Formula; Symmetry; System; Functional; Remark; Result
SrLaZnRuO6; P21; -; ML-HSE06; -; estimated band gap 2.73 eV
SrPtAl2Ge(100) surface; I4mm, tetragonal; -; ML-r2SCAN; -; surface energy 1.10 J/m²
Al2Si2Mo2O13; Amm2, orthorhombic; -; ML-r2SCAN+rVV10; -; shear modulus 54 GPa
Ba2Ca4Pt2Cu7; R-3m, rhombohedral; -; ML-r2SCAN; -; energy of formation -0.27 eV per atom
Sc5Sn3/c-BN (110) metal-semiconductor junction; -; -; ML-r2SCAN with HSE06 band edges; this method failed a lab check; electron barrier 2.93 eV
NiAu3(116) surface; I4/mmm, tetragonal; -; ML-r2SCAN; -; surface energy 1.08 J/m²
amorphous Fe39Al31Ti30 oxide; -; -; ML-r2SCAN; a learned potential made the glass; static dielectric constant 16.4
Ba7PbRu16O48; P-31m, trigonal; -; ML-HSE06; -; electronic permittivity 5.83
Na2Ag2ThS4; C2/m, monoclinic; -; ML-r2SCAN; -; estimated band gap 1.91 eV
Cs2Mg3SnP4; C222, orthorhombic; -; ML-r2SCAN+rVV10; -; energy of formation -0.69 eV per atom
Pmmn Cu3Sn (001)/I4/mmm K2HgO2 (110); -; -; ML-r2SCAN+rVV10 with HSE06 band edges; this method failed a lab check; electron barrier 0.65 eV
Mg2InSbTe2; P3m1, trigonal; -; ML-r2SCAN+rVV10; -; estimated band gap 1.08 eV
Mg4Mn6Zn5; P1, triclinic; -; ML-r2SCAN; -; shear modulus 37.6 GPa
amorphous Si0.9La0.1O1.67N0.19 on 4H-SiC; -; -; ML-r2SCAN with hybrid band edges; "a learned potential made the glass; this method failed a lab check"; electron barrier 2.71 eV
Hf2Ta40Si26PO; P-4, tetragonal; -; ML-r2SCAN; -; plasma frequency 2.22 eV
amorphous SiO2/HfO2 interface modified by an oxide layer of 75 at.% Po and 25 at.% In on a cation basis; -; -; ML-r2SCAN; "a learned potential made the glass; this method failed a lab check; the HfO2 is largely crystalline"; threshold shift -0.718 V
Pnma ZrGe(010) on P6222 CrSi2(10-10); -; -; ML-r2SCAN+rVV10 with HSE06 band edges; this method failed a lab check; electron barrier 1.04 eV
MgBe8P6; P2/m, monoclinic; iridium substituting for beryllium; ML-HSE06; further charges may be stable; transition level above valence band (0/-1) 0.89 eV
single-layer HfSe2/TiS2; -; -; ML-r2SCAN+rVV10; -; unrelaxed work of separation 0.24 J/m²
La4P3; R-3m, rhombohedral; -; ML-r2SCAN; -; shear modulus 21.9 GPa
amorphous As89Y11 oxynitride with 13% N; -; -; ML-r2SCAN; a learned potential made the glass; formation energy -1.83 eV/atom
Pd3CrO6; Cmmm, orthorhombic; -; ML-PBEsol; -; shear modulus 67 GPa
LiNi2Pd7Rh2; C2/m, monoclinic; -; ML-r2SCAN; -; energy of formation -0.04 eV per atom
nickel(II) selenite; Pnma, orthorhombic; neutral nickel monovacancy, under nickel-rich conditions; ML-r2SCAN; -; defect formation energy 4.33 eV